Estimated by a model fitted to DFT

estimated HSE06 predicts that an extra, interstitial Mn atom beside Zr in place of one B atom in BN (space group F-43m) has a binding energy (attraction positive) for Zr_B(-1) + Mn_i(0) → Zr_B–Mn_i(-1) of 2.05 eV.

ML-predicted HSE06 predicts that substitutional Br on the O sublattice next to a Cr atom at an interstitial site in monoclinic HfO2 (remark: shallow levels aren't counted) has a +2/+1 level, VBM-referenced of 3.41 eV.

estimated HSE06 predicts that Mg substituting for Zr paired with an interstitial O atom at nearest-neighbour distance in HfZrO4 (space group Pc) (an ordered alloy) has a complex binding energy, Mg_Zr(0) + O_i(0) → Mg_Zr–O_i(0) of 1.61 eV.

ML-estimated HSE06 predicts that the first-neighbour pair formed by Sb on the Ga sublattice and a single Ni interstitial in zinc-blende GaAs (space group F-43m) has a binding energy (positive if they attract) (Sb_Ga(+2) + Ni_i(0) + e⁻ → Sb_Ga–Ni_i(+1)) of 0.13 eV.

ML-predicted HSE06 gives the first-neighbour pair formed by one Ti atom in place of a host Al atom and F at an interstitial site in α-Al2O3 a binding energy (positive if they attract) (Ti_Al(+1) + F_i(+1) → Ti_Al–F_i(+2)) of -0.22 eV.

estimated HSE06 gives F on O's site next to K on Si's site in α-quartz SiO2 (space group P3221) (remark: shallow levels aren't counted) a thermodynamic charge transition level (0/-1) from the valence band of 2.29 eV.

ML-estimated HSE06 predicts that a complex of Ge replacing a Sn atom and a Co_i interstitial in litharge-type SnO has a binding energy (positive if they attract) (Fermi level at the conduction band's bottom) of 0.11 eV.

estimated HSE06 gives an extra, interstitial F atom beside Be replacing an In atom in bixbyite In2O3 (space group Ia-3) an energy released by the reaction Be_In(0) + F_i(-1) → Be_In–F_i(-1) of 0.58 eV.

surrogate HSE06 predicts that the Se_O-H_i complex in rutile GeO2 (remark: shallow levels aren't counted) has a transition level above valence band (+2/+1) of 0.57 eV.

ML-estimated HSE06 predicts that fluorine at an interstitial site next to vanadium at an interstitial site in diamond cubic Si has a binding energy (positive if they attract) (F_i(-1) + vanadium_i(+1) → F_i–vanadium_i(0)) of 1.31 eV.

surrogate HSE06 predicts that the Ga_C-O_i complex in 4H-SiC (remark: shallow levels aren't counted) has a -1/-3 level relative to the VBM of 2.95 eV.

ML-predicted HSE06 predicts that substitutional Na on the Zn sublattice paired with P on the O site in crystalline InGaZnO4, with Ga and Zn ordered in rows (remark: shallow levels aren't counted) has a (+5/+4) level measured from the valence band maximum of 0.36 eV.

surrogate HSE06 predicts that interstitial fluorine beside calcium replacing a gallium atom in beta-Ga2O3 (space group C2/m) (remark: shallow levels aren't counted) has a transition level above valence band (+1/0) of 0.47 eV.

ML-predicted HSE06 gives the first-neighbour pair formed by the Li_i defect and Cu on the Zr sublattice in monoclinic ZrO2 (space group P21/c) (remark: shallow levels aren't counted) a transition level above valence band (+1/0) of 0.71 eV.

ML-estimated HSE06 gives Ge on interstitial sites in the -2 charge state in AlN (wurtzite) a migration barrier of 1.7 eV.